Machine-learning estimates, not calculations

ML-estimated r²SCAN+rVV10 run on Cmcm ZrSi2(010) on R-3m Ba2NF(10-14) (remark: this method failed a lab check: work of separation) finished: interface separation energy = 1.9 J/m2
ML-estimated r²SCAN+rVV10 run on rhombohedral Ga2O3(01-12)/rhombohedral MnTiO3(01-12) interface finished: interface separation energy = 3.01 J/m2
ML-estimated r²SCAN+rVV10 run on tetragonal NbTe4(110)/tetragonal Ba2PbO4(110) interface (remark: this method failed a lab check: work of separation) finished: interface separation energy = 0.45 J/m2
ML-estimated r²SCAN+rVV10 run on orthorhombic Li2PdO2(011)/rhombohedral RbTmO2(0001) interface finished: interface separation energy = 0.39 J/m2
ML-estimated r²SCAN+rVV10 run on Zr(0001) on LiNbO3(11−20) (lithium niobate structure) (remark: this method failed a lab check: a work of adhesion's change between two substrates) finished: work of interfacial separation per unit area = 2.89 J/m2
ML-estimated r²SCAN+rVV10 run on orthorhombic Cr3C2(001)/palmierite-type Ba3V2O8(01-15) interface (remark: this method failed a lab check: work of separation) finished: interface separation energy = 1.56 J/m2
ML-estimated r²SCAN+rVV10 run on tetragonal Nb5Te4(100)/tetragonal InGaSb2(100) [zincblende (110)] interface (remark: this method failed a lab check: work of separation) finished: interface separation energy = 0.27 J/m2
ML-estimated r²SCAN+rVV10 run on bcc Na(110)/monoclinic TaS3(10-1) interface finished: interface separation energy = 1.02 J/m2
ML-estimated r²SCAN+rVV10 run on fcc Pd(100)/cubic LaP(100) interface (remark: this method failed a lab check: work of separation) finished: interface separation energy = 2.87 J/m2
ML-estimated r²SCAN+rVV10 run on rhombohedral Y2C(10-14)/antiperovskite Sr3BiN(110) interface (remark: this method failed a lab check: work of separation) finished: interface separation energy = 0.69 J/m2
ML-estimated r²SCAN+rVV10 run on cubic La(111)/hexagonal NbAu2(11-20) interface finished: interface separation energy = 3.09 J/m2
ML-estimated r²SCAN+rVV10 run on Ag(001) on LaAlO3(10−14) (rhombohedral perovskite structure) (remark: this method failed a lab check: a work of adhesion's change between two substrates) finished: work of interfacial separation per unit area = 0.81 J/m2